According to ML-r²SCAN, BaSrAuIn [#38] has a wavelength (dip in reflectance) of 448 nm.
At the ML-r²SCAN level, GaCa3 [#194] shows a wavelength (dip in reflectance) of 506 nm.
According to ML-r²SCAN, HfTi4Mn5 [#123] has a wavelength (dip in reflectance) of 546 nm.
At the ML-r²SCAN level, Mn9Fe2Co2 [#166] shows a wavelength (dip in reflectance) of 502 nm.